Estimated by a model fitted to DFT

According to ML-estimated r2SCAN+rVV10, niobium monoboride (010) deposited on Ti8C5(0001) has a work of separation W_sep of 5.06 J m⁻². At the ML-estimated r2SCAN+rVV10 level, gadolinium aluminate (110) deposited on barium aluminate (0001) shows a work of separation W_sep of 2.53 J m⁻². According to ML-estimated r2SCAN+rVV10, iron(110) deposited on copper(100) has a work of separation W_sep of 3.62 J m⁻². At the ML-estimated r2SCAN+rVV10 level, magnesium diboride (10-10) deposited on magnesium iodide (0001) (remark: this method failed a lab check: work of separation) shows a work of separation W_sep of 0.36 J m⁻². At the ML-estimated r2SCAN+rVV10 level, trinickel silicide (111) deposited on palladium monogermanide (101) shows a work of separation W_sep of 3.06 J m⁻². At the ML-estimated r2SCAN+rVV10 level, hafnium dodecaboride (100) deposited on Ir2Si(001) shows a work of separation W_sep of 4.01 J m⁻². At the ML-estimated r2SCAN+rVV10 level, P63/mmc Ti3SiC2(0001) on Imma BaPbO3(110) (remark: this method failed a lab check: work of separation) shows a work of separation W_sep of 4.79 J m⁻². At the ML-estimated r2SCAN+rVV10 level, I41/amd Mo2N(101) on Pn-3m Cu2O(110) (remark: this method failed a lab check: work of separation) shows a work of separation W_sep of 3.68 J m⁻². According to ML-estimated r2SCAN+rVV10, titanium silicon carbide (0001) deposited on copper indium oxide (11-20) (remark: this method failed a lab check: work of separation) has a work of separation W_sep of 4.31 J m⁻². At the ML-estimated r2SCAN+rVV10 level, Cmcm CaSO4(001) on P-3m1 MgI2(0001) shows a work of separation W_sep of 0.21 J m⁻². According to ML-estimated r2SCAN+rVV10, scandium tantalate (010) deposited on boron arsenide (110) has a work of separation W_sep of 0.52 J m⁻². At the ML-estimated r2SCAN+rVV10 level, P63/mmc Ru(0001) on Fm-3m NiSi2(111) shows a work of separation W_sep of 4.17 J m⁻².